Surrogate-model predictions

Compound & Symmetry & System & Method & Result \\
\hline
bixbyite Y2O3 & - & substitutional Sn on the Y sublattice paired with a Zr atom occupying an Y site & ML-predicted HSE06 & binding energy (positive if they attract) (between neutral defects) 2.14 eV \\
alpha-Al2O3 & R-3c & Mg at a site normally held by Al and an extra Li atom between lattice sites on neighbouring sites & ML-HSE06 & charge-conserving binding energy for Mg_Al(-1) + Li_i(+1) → Mg_Al–Li_i(0) 0.59 eV \\
Ge-I & - & complex of interstitial Li and a Li interstitial & surrogate HSE06 & neutral complex dissociation energy 0 eV \\
diamond cubic Si & - & Te_Si substitution paired with interstitial Na & ML-estimated HSE06 & Fermi-level-dependent binding energy at the valence band's top -0.74 eV \\
polar orthorhombic HfO2 & - & Br_O-W_Hf complex & estimated HSE06 & binding energy associated with Br_O(+1) + W_Hf(+2) → Br_O–W_Hf(+3) 0.05 eV \\
wurtzite AlN & P63mc & Cl on N's site next to Ga on N's site & ML-HSE06 & charge-conserving binding energy for Cl_N(+2) + Ga_N(0) → Cl_N–Ga_N(+2) 0.37 eV \\
zinc-blende GaAs & - & Be_Ga-Mn_Ga pair & ML-HSE06 & binding energy, neutral complex from neutral partners 0.37 eV \\
3C-SiC & - & one Au atom in place of a host C atom in the first coordination shell of the Be-on-Si substitution & ML-HSE06 & E_B (neutral) 3.47 eV \\
argutite (GeO2) & - & one N atom in an interstitial position immediately neighbouring Mg substituting for Ge & surrogate HSE06 & binding energy (positive if they attract) (Fermi level at the valence band's top) 1.96 eV \\
wurtzite ZnO & - & nearest-neighbour pair of the F_O substitutional defect and the Y_Zn substitutional defect & ML-predicted HSE06 & charge-neutral pair binding energy -0.54 eV \\
rock-salt MgO & - & As on O's site next to N on O's site & ML-HSE06 & binding energy (positive if they attract) (between neutral defects) 1.29 eV \\
cuprite Cu2O & - & 1NN complex of Li on the Cu sublattice with an extra Cl atom between lattice sites & ML-predicted HSE06 & binding energy of the 0 complex 0.52 eV \\
zinc-blende SiGe & F-43m & K_i-Li_i complex, an ordered alloy & ML-estimated HSE06 & stabilization energy of the pair in K_i(+1) + Li_i(+1) → K_i–Li_i(+2) -0.21 eV \\
zinc-blende ZnTe & - & Na on the Zn sublattice directly beside Li occupying one Zn site & surrogate HSE06 & binding energy of the neutral pair -0.03 eV \\
fluorite CaF2 & - & complex of C in place of one Ca atom and Na on the Ca site & estimated HSE06 & energy gain upon C_Ca(-3) + Na_Ca(-1) → C_Ca–Na_Ca(-4) -0.74 eV \\
wurtzite GaN & - & Br on N's site next to Zn on Ga's site & estimated HSE06 & binding energy when E_F lies at the conduction band's bottom 0.99 eV \\
monoclinic Ga2O3 & - & In at a site normally held by Ga with the N interstitial as its nearest neighbour & ML-HSE06 & neutral-state association energy -0.07 eV \\
B3 AlAs & - & Fe_Al-W_Al pair & ML-estimated HSE06 & binding energy (positive if they attract) (Fermi level at the conduction band's bottom) 0.08 eV \\
monoclinic ZrO2 & P21/c & W_Zr-H_i pair & ML-HSE06 & equilibrium binding energy at the conduction band's bottom 0.11 eV \\
2H-MoS2 & - & Sn on Mo's site next to a vacancy of S & ML-predicted HSE06 & pair binding energy for a Fermi level at mid-gap 0.81 eV \\
cubic InP & F-43m & nearest-neighbor pair of La on the In site and substitutional As on the In sublattice & ML-estimated HSE06 & binding energy when E_F lies at the conduction band's bottom 0.34 eV \\
In0.5Ga0.5As, with In and Ga in alternate (001) planes (the real alloy is mostly random) & - & Re on Ga's site next to W on In's site & estimated HSE06 & energy lowering upon pairing, Re_Ga(+1) + W_In(+1) → Re_Ga–W_In(+2) 0.02 eV \\
2H-WSe2 & - & Co at an interstitial site next to the Sc-on-W substitution & ML-HSE06 & association energy for Sc_W(-1) + Co_i(+1) → Sc_W–Co_i(0) 0.75 eV \\
litharge-type SnO & - & first-neighbour pair formed by the B_Sn substitutional defect and one Sb atom in place of a host Sn atom & surrogate HSE06 & binding energy at E_F = the valence band's top 0 eV \\
zinc-blende GaP & - & one O atom in place of a host P atom and the Cr interstitial on neighbouring sites & ML-estimated HSE06 & binding energy (positive if they attract) (O_P(+1) + Cr_i(+1) → O_P–Cr_i(+2)) 0.03 eV \\
beta-Si3N4 & - & aluminum at a silicon site next to an extra, interstitial oxygen atom & ML-HSE06 & binding energy for all-neutral constituents 0.73 eV \\
bixbyite Sc2O3 & - & Na_i-O_i pair & ML-predicted HSE06 & association energy for Na_i(+1) + O_i(+1) → Na_i–O_i(+2) -0.12 eV \\
sinoite (Si2N2O) & - & complex of one Ba atom in place of a host Si atom and the N monovacancy at nearest-neighbour separation & ML-estimated HSE06 & binding energy with pair and constituents neutral 5.04 eV \\
diamond & - & interstitial Li next to interstitial N & ML-predicted HSE06 & binding energy (positive if they attract) (between neutral defects) 4.91 eV \\
crystalline InGaZnO4, with Ga and Zn ordered in rows & - & substitutional Na on the Ga sublattice paired with interstitial F & ML-HSE06 & binding energy, neutral complex from neutral partners 1.48 eV \\
rutile SnO2 & P42/mnm & nearest-neighbor pair of titanium replacing a tin atom and silicon at a tin site & estimated HSE06 & binding energy evaluated at mid-gap 0.13 eV \\
α-quartz SiO2 & - & substitutional nitrogen on the oxygen sublattice next to a V_Si vacancy & ML-predicted HSE06 & binding energy of the neutral pair 3.3 eV \\